Machine-learning estimates, not calculations

According to surrogate HSE06, S on O's site next to interstitial Fe in bixbyite In2O3 (space group Ia-3) has a binding energy (positive if they attract) (between neutral defects) of 0.12 eV.
At the ML-predicted HSE06 level, the $\mathrm{Be_{Ga}}$-$\mathrm{As_{Ga}}$ associate in cubic gallium(III) arsenide shows a binding energy (positive if they attract) (As_Ga(+2) + Be_Ga(-1) → As_Ga–Be_Ga(+1)) of 0.52 eV.
At the ML-estimated HSE06 level, the $\mathrm{Pd_{Si}}$-$\mathrm{Au_{Si}}$ associate in diamond cubic silicon shows a binding energy (positive if they attract) (Au_Si(-1) + Pd_Si(0) → Au_Si–Pd_Si(-1)) of 1.59 eV.
According to estimated HSE06, the $\mathrm{Li_{Hf}}$-$\mathrm{C_{O}}$ associate in HZO (space group No. 7) (ordered arrangement of the alloy atoms) has a binding energy (positive if they attract) (between neutral defects) of 7.84 eV.